Surrogate-model predictions

The first-neighbour pair formed by Se substituting for O and substitutional C on the O site in HfO2 (Pca21) was studied in ML-predicted HSE06, where its association energy for C_O(+6) + Se_O(+2) → C_O–Se_O(+8) equals -1 eV.
A nearest-neighbor pair of a scandium atom occupying a lanthanum site and substitutional oxygen on the lanthanum sublattice in rhombohedral LaAlO3 was studied in ML-estimated HSE06, where its stabilization energy of the pair in O_La(-4) + Sc_La(0) → O_La–Sc_La(-4) equals 0.42 eV.
As on Ga's site next to Re on Ga's site in wurtzite GaN (P63mc) was studied in ML-HSE06 (remark: shallow levels aren't counted), where its +5/+4 ionization level above the VBM equals 0.02 eV.
Within surrogate HSE06, a complex of the silicon vacancy and interstitial beryllium in α-quartz SiO2 (remark: shallow levels aren't counted) is found to have a ε(+1/0) − E_V of 3.33 eV.
The C_O-Be_i pair in α-Al2O3 was studied in ML-HSE06 (remark: shallow levels aren't counted), where its transition level above valence band (+6/+5) equals 0.96 eV.
Within estimated HSE06, Mn on Zn's site next to Sc on In's site in InGaZnO4 (P2/m) (an ordered alloy) is found to have a binding energy when E_F lies at mid-gap of 0.01 eV.
A Pt atom occupying a Si site paired with an extra, interstitial Ni atom in silicon was studied in ML-HSE06, where its fixed-charge binding energy for Pt_Si(0) + Ni_i(0) → Pt_Si–Ni_i(0) equals 0.53 eV.
Within estimated r2SCAN, F_i with charge +1 in InGaAs2 (ordered zinc-blende) is found to have a migration energy of 0.95 eV.
Within ML-estimated HSE06, Cd on Al's site next to interstitial H in zinc-blende AlAs is found to have a binding energy (positive if they attract) (Cd_Al(-1) + H_i(+1) → Cd_Al–H_i(0)) of 0.75 eV.
Within estimated HSE06, the Si_Al-Sn_Al pair in wurtzite AlN is found to have a binding energy in the neutral charge state of 2.07 eV.
Within ML-predicted r2SCAN, the interstitial Cr atom carrying total charge +2 in β-Ga2O3 is found to have a migration barrier of 0.63 eV.
I on Ge moving with a neighbouring V_Ge in the +1 charge state in germanium was studied in ML-r2SCAN, where its migration energy equals 1.47 eV.